Estimated by a model fitted to DFT

Within ML-predicted HSE06, the ($\mathrm{O_{i}}$–$\mathrm{Mg_{Hf}}$) defect complex in HfO$_2$ (Pca2$_1$, No. 29) (remark: shallow levels aren't counted) is found to have a transition level above valence band (+1/0) of 0.95 eV.